Compound & Symmetry & System & Theory & Remark & Result \\
\hline
GeSiP$_2$ & R3m, No. 160 & - & ML-r²SCAN & - & electronic dielectric constant 9 \\
tetrafluorogermane & Cmce, No. 64 & - & ML-r²SCAN & - & bulk modulus B$_0$ 22 GPa \\
amorphous Ga0.6Si0.4O1.24N0.31 on GaN & - & - & ML-r2SCAN with hybrid band edges & a learned potential made the glass; this method failed a lab check & conduction band offset (Ga$_{0.6}$Si$_{0.4}$O$_{1.24}$N$_{0.31}$ minus GaN) 1.5 eV \\
I4$_1$/amd Mg$_2$NF (001)/R$\bar{3}$m KPrS$_2$ (10$\bar{1}$4) junction & - & - & ML-r2SCAN+rVV10 with HSE06 band edges & 4f levels left out & valence-band offset (Mg$_2$NF minus KPrS$_2$) 0.4 eV \\
Zr$_3$TiGe$_2$O$_{12}$ & P$\bar{4}$m2, No. 115 & - & ML-HSE06, on the structure from r2SCAN & - & ion-clamped dielectric constant from the HSE06 hybrid functional 4.5 \\
Ca2Bi & I4/mmm & (112) surface & ML-r²SCAN & - & surface energy γ 0.6 J m-2 \\
B2CAs & Pmma & (102) surface & ML-r²SCAN & - & surface energy γ 1.4 J m-2 \\
TiNiZn & P$\bar{6}$2m, No. 189 & - & ML-r2SCAN, quasi-harmonic to first order & - & average linear CTE at 300 K (r2SCAN) 12 ppm/°C \\